Sn3GaIn3 in P-1, triclinic / ML-r2SCAN / shear modulus: 10 GPa